| Crystal | Space group | Functional | αe [Å³ per formula unit] |
|---|---|---|---|
| Ra2SrTi3O9 | Cmm2 | ML-hybrid DFT (HSE06) | 27.6 |
| Sr2InO3F | No. 129 | ML-hybrid DFT (HSE06) | 11.2 |
| BaSr2(CO3)2F2 | No. 63 | ML-DFT (r2SCAN) | 15.1 |
| Ag2ZrMoO6 | No. 148 | ML-hybrid DFT (HSE06) | 18.7 |
| KRbP3 | No. 164 | ML-hybrid DFT (HSE06) | 21.9 |
| Na3Sr9Re3MoN16 | No. 2 | ML-hybrid DFT (HSE06) | 55.4 |
| BaGe(AsO4)2 | No. 12 | ML-DFT (r2SCAN) | 16.6 |
| Y3In4Cu3Se7S5 | No. 166 | ML-DFT (r2SCAN) | 76 |
| Li6O2(O2) | P3112 | ML-DFT (r2SCAN) | 4.53 |
| HfZnSnMo2Rh2O14 | P-1 | ML-hybrid DFT (HSE06) | 35.5 |
| BaCaNiF6 | No. 5 | ML-hybrid DFT (HSE06) | 9.9 |
| CsBO2 | No. 62 | ML-hybrid DFT (HSE06) | 5.67 |
| NbCr4Sb3Pd8O32 | P2/c | ML-hybrid DFT (HSE06) | 55.6 |
| LaTi(PO4)2 | No. 5 | ML-hybrid DFT (HSE06) | 15.2 |
| BaMnSc2S5 | No. 11 | ML-r2SCAN and HSE06 | 29.9 |
| Ag2NiAsS4 | I-4 | ML-DFT (r2SCAN) | 31.0 |
| TiTaO4 | No. 60 | ML-hybrid DFT (HSE06) | 9.2 |
| SmNbO4 | No. 13 | ML-DFT (r2SCAN) | 10.0 |
| RbTl3In4O8 | No. 166 | ML-hybrid DFT (HSE06) | 34.3 |
| TaAsS4 | I4/m | ML-hybrid DFT (HSE06) | 22.1 |
| Li3Bi2I9 | No. 194 | ML-hybrid DFT (HSE06) | 71 |
| Ba2CaMgGa2F14 | No. 15 | ML-DFT (r2SCAN) | 18.6 |
| MgV2(NO4)2F2 | No. 1 | ML-hybrid DFT (HSE06) | 16.6 |
| Na3SbSe4 | No. 114 | ML-hybrid DFT (HSE06) | 27.9 |
| Y6TeO12 | R-3 | ML-hybrid DFT (HSE06) | 28.8 |
| TlAgSc2Te4 | No. 15 | ML-hybrid DFT (HSE06) | 44.1 |
| BaGd2Y2Au2O10 | No. 4 | ML-DFT (r2SCAN) | 32.8 |
| CdSb2 | No. 14 | ML-r2SCAN and r2SCAN+rVV10 | 19.4 |
| LiFeS4O10 | No. 30 | ML-hybrid DFT (HSE06) | 21.6 |
| SrMg2Se3 | No. 156 | ML-hybrid DFT (HSE06) | 20.4 |
| La4Al2CuAgS10 | No. 2 | ML-hybrid DFT (HSE06) | 57.7 |
| Ni(NH3)2C2O4 | No. 15 | ML-r2SCAN+U and HSE06 | 10.7 |